Surrogate-model predictions

ML-HSE06 run on sapphire (alumina), complex of a vacant Al site and a Cd substitutional on Al finished: pairing energy (energy cost of separating the pair) for EF at the VBM = 0.02 eV
ML-HSE06 run on m-hafnium oxide, complex of interstitial N and a P substitutional on Hf finished: pairing energy (energy cost of separating the pair) for Fermi level at the host's own trapped hole's level = 1.62 eV
surrogate HSE06 run on 4H-SiC (space group P63mc), Ge on Si's site next to interstitial Cu finished: pairing energy (energy cost of separating the pair) for Ge_Si^0 + Cu_i^- -> (Ge_Si-Cu_i)^- = 0.04 eV
ML-predicted HSE06 run on c-silicon, complex of interstitial H and a substitutional Re dopant finished: pairing energy (energy cost of separating the pair) for EF at midgap = 1.28 eV
estimated HSE06 run on wurtzite GaN (space group P63mc), As on N's site next to Te on N's site finished: pairing energy (energy cost of separating the pair) for neutral defects = 0.07 eV
estimated HSE06 run on diamond-cubic germanium, complex of interstitial K and a substitutional Ga dopant finished: pairing energy (energy cost of separating the pair) for Ga_Ge^- + K_i^+ -> (Ga_Ge-K_i)^0 = 0.42 eV